Estimated by a model fitted to DFT

compound; symmetry; system; functional; binding energy (energy cost of separating the pair) for C_O•• + Ga_Sn′ ⇌ (C_O–Ga_Sn)• [eV]
rutile SnO2; P42/mnm; C_O-Ga_Sn pair; estimated hybrid DFT (HSE06); 1.75